{"formula": "Zn2SiO4 phase IV", "case": "Mn incorporated on the Zn sublattice", "xc": "ML-r2SCAN, against HSE06's band edges", "ionisation energy of the defect's deepest level with respect to the closer band edge [eV]": 1.39}
{"formula": "Fe4O7", "sg": "C2/c", "case": "N at an interstitial site", "xc": "ML-r2SCAN, against HSE06's band edges", "ionisation energy of the defect's deepest level with respect to the closer band edge [eV]": 0.70}
{"formula": "B7AsP6", "sg": "R3", "case": "In at an interstitial site", "xc": "ML-r2SCAN, against HSE06's band edges", "ionisation energy of the defect's deepest level with respect to the closer band edge [eV]": 0.62}
{"formula": "MgW2O7", "sg": "P21/c", "case": "O vacancy", "xc": "ML-r2SCAN, against HSE06's band edges", "ionisation energy of the defect's deepest level with respect to the closer band edge [eV]": 1.52}
{"formula": "ordered Mg0.5Zn0.5O", "sg": "P3m1", "case": "N incorporated on the O sublattice", "xc": "ML-r2SCAN, against HSE06's band edges", "ionisation energy of the defect's deepest level with respect to the closer band edge [eV]": 1.49}
{"formula": "Ba2MgH2S2", "sg": "I4/mmm", "case": "K on Ba's site", "xc": "ML-r2SCAN, against HSE06's band edges", "ionisation energy of the defect's deepest level with respect to the closer band edge [eV]": 1.25}
{"formula": "spinel La2CdSe4", "case": "vacancy on the Se sublattice", "xc": "ML-r2SCAN, against HSE06's band edges", "ionisation energy of the defect's deepest level with respect to the closer band edge [eV]": 0.310}
{"formula": "SnGe2O6", "sg": "P42/mnm", "case": "Cl at an interstitial site", "xc": "ML-r2SCAN, against HSE06's band edges", "ionisation energy of the defect's deepest level with respect to the closer band edge [eV]": 1.09}
{"formula": "Ag3LuO3", "sg": "I41", "case": "vacancy on the O sublattice", "xc": "ML-r2SCAN, against HSE06's band edges", "ionisation energy of the defect's deepest level with respect to the closer band edge [eV]": 0.69}
{"formula": "TbBi3Se6", "sg": "P21/m", "case": "H at an interstitial site", "xc": "ML-r2SCAN+rVV10, against HSE06's band edges", "remark": "4f levels left out", "ionisation energy of the defect's deepest level with respect to the closer band edge [eV]": 0.442}
{"formula": "Ga6Al7Sb13", "sg": "R3", "case": "H at an interstitial site", "xc": "ML-r2SCAN+rVV10, against HSE06's band edges", "ionisation energy of the defect's deepest level with respect to the closer band edge [eV]": 0.411}
{"formula": "Al2CS", "sg": "I-42d", "case": "Be on Al's site", "xc": "ML-r2SCAN, against HSE06's band edges", "ionisation energy of the defect's deepest level with respect to the closer band edge [eV]": 0.78}
{"formula": "Y3Sb5O12", "sg": "I-43m", "case": "Zr on Sb's site", "xc": "ML-r2SCAN, against HSE06's band edges", "ionisation energy of the defect's deepest level with respect to the closer band edge [eV]": 1.24}
{"formula": "CdBe2Te3", "sg": "I-4m2", "case": "H at an interstitial site", "xc": "ML-r2SCAN+rVV10, against HSE06's band edges", "ionisation energy of the defect's deepest level with respect to the closer band edge [eV]": 0.69}
{"formula": "ordered Sn0.75Ge0.25O2", "sg": "Immm", "case": "Na at an interstitial site", "xc": "ML-r2SCAN, against HSE06's band edges", "ionisation energy of the defect's deepest level with respect to the closer band edge [eV]": 0.246}
{"formula": "BeGaAlO4", "sg": "Imma", "case": "H at an interstitial site", "xc": "ML-r2SCAN, against HSE06's band edges", "ionisation energy of the defect's deepest level with respect to the closer band edge [eV]": 1.36}
{"formula": "dmitryivanovite (CaAl2O4)", "case": "Zn incorporated on the Al sublattice", "xc": "ML-r2SCAN, against HSE06's band edges", "ionisation energy of the defect's deepest level with respect to the closer band edge [eV]": 2.16}
{"formula": "Sc2Se3", "sg": "Fddd", "case": "interstitial Te", "xc": "ML-r2SCAN, against HSE06's band edges", "ionisation energy of the defect's deepest level with respect to the closer band edge [eV]": 0.455}
{"formula": "YF3", "sg": "Pnma", "case": "Na on Y's site", "xc": "ML-r2SCAN, against HSE06's band edges", "ionisation energy of the defect's deepest level with respect to the closer band edge [eV]": 2.63}
{"formula": "BaO", "sg": "P63/mmc", "case": "Al at an interstitial site", "xc": "ML-r2SCAN, against HSE06's band edges", "ionisation energy of the defect's deepest level with respect to the closer band edge [eV]": 0.94}
{"formula": "Ag2HgGeTe2Se2", "sg": "C2", "case": "F at an interstitial site", "xc": "ML-r2SCAN+rVV10, against HSE06's band edges", "ionisation energy of the defect's deepest level with respect to the closer band edge [eV]": 0.137}
{"formula": "CaMoO4", "sg": "C2/m", "case": "Li on Ca's site", "xc": "ML-r2SCAN, against HSE06's band edges", "ionisation energy of the defect's deepest level with respect to the closer band edge [eV]": 1.73}
{"formula": "Ag2BeSiS4", "sg": "I-4", "case": "F at an interstitial site", "xc": "ML-r2SCAN, against HSE06's band edges", "ionisation energy of the defect's deepest level with respect to the closer band edge [eV]": 0.89}
{"formula": "Cu2HgAl2Te5", "sg": "C2221", "case": "H at an interstitial site", "xc": "ML-r2SCAN+rVV10, against HSE06's band edges", "ionisation energy of the defect's deepest level with respect to the closer band edge [eV]": 0.482}